Machine-learning estimates, not calculations

Pm-3m KTaO3(110) on P4mm BaTiO3(100) by ML-estimated r²SCAN+rVV10 → work of separation 1.4 J/m²